Estimates, from a fitted model

For each compound: ML-estimated atomic volume [Å³]; ML-estimated Debye θ [K]; ML-estimated melting point [K]; ML-estimated thermal conductivity [W/mK]; ML-estimated formation enthalpy [eV/atom]
Pm-3n BiTa3 | 19.0 233 2030 5.4 -0.01
Ni4Gd8Ca5O21 | 12.9 396 2278 2.45 -3.09
BiCdTe2Cl | 30 155 865 0.52 -0.53
MnH6C5Se4 | 15.5 180 546 2.25 0.00
YbSn2 | 26 205 1186 19.4 -0.61
C9H4N2OSe | 11.6 257 587 3.12 0.08
Fe3F8 | 13.1 384 1070 5.2 -2.54
KSi2H8O8 | 10.0 406 598 1.27 -1.78